Within ML-r2SCAN+rVV10 and r2SCAN, orthorhombic Si₅Ge₂S₁₀ (#42) is found to have a hole-polaron mass m_pol of 2.87 m_0.
Within ML-r2SCAN+rVV10 and r2SCAN, tetragonal YCuTeS (#131) is found to have a hole-polaron mass m_pol of 0.47 m_0.
Within ML-r2SCAN+rVV10 and r2SCAN, orthorhombic K₅Te₂Br (#31) is found to have a hole-polaron mass m_pol of 6.3 m_0.
Zn(OH)2 (P-3m1) was studied in ML-r2SCAN+rVV10 and r2SCAN, where its hole-polaron mass m_pol equals 6.0 m_0.